Machine-learning estimates, not calculations

cubic InP(110) covered by tetragonal Nb4O5(100); ML-r2SCAN+rVV10 (remark: this method failed a lab check: work of separation); work per unit area to separate the interface into two free surfaces: 2.13 J/m^2
orthorhombic BaI2(001) covered by 4H-CdBr2(0001); ML-r2SCAN+rVV10; work per unit area to separate the interface into two free surfaces: 0.18 J/m^2
Cmcm Zr3AlN(001) on Pm-3m KZnF3(100); ML-r2SCAN+rVV10 (remark: this method failed a lab check: work of separation); work per unit area to separate the interface into two free surfaces: 1.89 J/m^2
cubic LaSn3(100) covered by tetragonal HfSiS(001); ML-r2SCAN+rVV10; work per unit area to separate the interface into two free surfaces: 1 J/m^2
tetragonal PdHg(110) covered by tetragonal ZrS(001); ML-r2SCAN+rVV10; work per unit area to separate the interface into two free surfaces: 0.94 J/m^2
P6/mmm YSi2(10-11) on P-3m1 PtTe2(0001); ML-r2SCAN+rVV10; work per unit area to separate the interface into two free surfaces: 0.67 J/m^2
orthorhombic Ge2ON2(110) covered by monoclinic Ba2ZnO3(010); ML-r2SCAN+rVV10; work per unit area to separate the interface into two free surfaces: 1.31 J/m^2
tetragonal WB(112) covered by hexagonal LaCu2(10-11); ML-r2SCAN+rVV10; work per unit area to separate the interface into two free surfaces: 2.99 J/m^2
tetragonal AgAlS2(110) covered by rhombohedral MoS2(0001); ML-r2SCAN+rVV10; work per unit area to separate the interface into two free surfaces: 0.24 J/m^2
C2/c ZnSiO3(100) on Fddd Ag2SeO4(001); ML-r2SCAN+rVV10; work per unit area to separate the interface into two free surfaces: 0.99 J/m^2
P-3m1 BaMg2Sb2(0001) on P-3m1 HfS2(0001); ML-r2SCAN+rVV10; work per unit area to separate the interface into two free surfaces: 0.44 J/m^2
body-centered tetragonal In(001) covered by orthorhombic VB(010); ML-r2SCAN+rVV10; work per unit area to separate the interface into two free surfaces: 3 J/m^2